| formula | functional | remark | result |
|---|---|---|---|
| a-Si-Y-Al-O-N (cation ratio Si:Y:Al = 71:19:10, N/(N+O) = 0.22) | ML-DFT (r2SCAN) | a learned potential made the glass | formation energy -2.63 eV/atom |
| junction between In0.125Ga0.875N and ZnO on ZnO(10−10) | ML-HSE06 + spin-orbit coupling | this method failed a lab check | electron barrier from the first layer into the second -0.02 eV |